A fitted model's guesses for possibly hypothetical materials (not simulated directly):

ML-r²SCAN+rVV10 predicts that Bi2LaRb3Se6 (C2/m) has a bulk elastic modulus of 36.6 GPa.

ML-r²SCAN+rVV10 with HSE06 band edges gives P6/mmm TiB2(10-12) on P42/mnm ZnF2(100) (remark: this method failed a lab check) an n-type Schottky barrier of 1.14 eV.

ML-hybrid DFT (HSE06) gives Pd(NH3)2(CH4)F4·H2O (P1) a predicted band gap of 4.21 eV.

ML-DFT (r2SCAN) gives Y2Mg15SiMoN8 (Cm) a predicted band gap of 0.00 eV.

ML-r²SCAN with HSE06 band edges gives interstitial H in In2Ti2O7 (C2/m) (remark: further charges may be stable) a charge-state transition level (+/0) referenced to the VBM of 4.04 eV.

ML-r²SCAN+rVV10 predicts that SnCsS4 (P21/c) has a CBM effective mass of 1.14 m0.

ML-hybrid DFT (HSE06) gives F on O's site in Sr3Sc2O6 (I4/mmm) (remark: further charges may be stable) a charge-state transition level (+/0) referenced to the VBM of 3.54 eV.

ML-r²SCAN+rVV10 predicts that PdBa4O6 (R-3c) has a bulk elastic modulus of 92 GPa.

ML-DFT (r2SCAN) gives PdZnHfLa (P63/mcm) a predicted band gap of 0.00 eV.

ML-r²SCAN+rVV10 predicts that FeThSe (P213) has a bulk elastic modulus of 100 GPa.

ML-r²SCAN+rVV10 predicts that SrCo2Si4Se12 (P4/mcc) has a predicted band gap of 1.03 eV.

ML-DFT (r2SCAN) predicts that the (11-21) surface of Bi3Ir3Zr10O2 (P-62m) has a surface energy of 1.33 J m-2.